Estimated by a model fitted to DFT

cubic Co2MnSi(110) grown on tetragonal ZnSnP2(110) | ML-estimated r2SCAN+rVV10 (remark: this method failed a lab check: work of separation) | work of separation: 2.43 J/m²
hexagonal WSe2(0001) grown on cubic Cs2SnCl6(111) | ML-estimated r2SCAN+rVV10 | work of separation: 0.25 J/m²
tetragonal W5Si3(101) grown on cubic LaRh2(111) | ML-estimated r2SCAN+rVV10 | work of separation: 3.46 J/m²
hexagonal VB2(10-12) grown on rhombohedral CdCN2(11-20) | ML-estimated r2SCAN+rVV10 (remark: this method failed a lab check: work of separation) | work of separation: 1.66 J/m²